Surrogate-model predictions

Within surrogate HSE06 hybrid DFT, the Be_C–Sc_Si pair in 4H-SiC is found to have a pairing energy for Be_C^1+ + Sc_Si^0 → (Be_C–Sc_Si)^1+ (> 0 is attractive) of 1.8 eV.
The Cd_Sn–Cd_Sn pair in rutile SnO2 (P42/mnm) was studied in estimated HSE06 hybrid DFT, where its pairing energy for Cd_Sn^2- + Cd_Sn^2- → (Cd_Sn–Cd_Sn)^4- (> 0 is attractive) equals -1.54 eV.
Within ML-predicted HSE06 hybrid DFT, Au on Si's site next to Zn on Si's site in diamond cubic Si (Fd-3m) is found to have a pairing energy for Au_Si^1+ + Zn_Si^0 → (Au_Si–Zn_Si)^1+ (> 0 is attractive) of 1.63 eV.
The P_Al–Vac_Al pair in AlN was studied in ML-HSE06 hybrid DFT, where its pairing energy for P_Al^2+ + Vac_Al^1- → (P_Al–Vac_Al)^1+ (> 0 is attractive) equals 2.01 eV.
Within estimated HSE06 hybrid DFT, Nb on Zr's site next to Ta on Zr's site in monoclinic ZrO2 (P21/c) is found to have a pairing energy for Fermi level at the host's own trapped hole's level (> 0 is attractive) of -0.1 eV.
Mo on Hf's site next to Ta on Hf's site in HfO2 (Pca21) was studied in surrogate HSE06 hybrid DFT, where its pairing energy for n-type limit, EF = Ec (> 0 is attractive) equals -1.8 eV.
Within ML-estimated HSE06 hybrid DFT, the H_i–K_i pair in hexagonal La2O3 (P-3m1) is found to have a pairing energy for H_i^1+ + K_i^1+ → (H_i–K_i)^2+ (> 0 is attractive) of 0.05 eV.
The Al_Si–As_Si pair in β-Si3N4 was studied in surrogate HSE06 hybrid DFT, where its pairing energy for neutral pair from neutral constituents (> 0 is attractive) equals 4.13 eV.